As1 P3 Sn2 Zn2 [C2], H interstitial, under the most favorable growth conditions for the defect; ML-r2SCAN with HSE06 band edges (remark: further charges may be stable); defect formation energy with EF halfway between the VBM and CBM 1.53 eV